a-Pb–Nb–Sc–Y–O (14.9 at.% Pb, 11.9 at.% Nb, 6.1 at.% Sc, 5.4 at.% Y and 61.8 at.% O) by ML-r2SCAN+rVV10 (remark: a learned potential made the glass) => formation energy -2.72 eV/atom
ScAs on a 6H-SiC(0001) substrate by ML-r²SCAN => interface energy 2.04 J/m²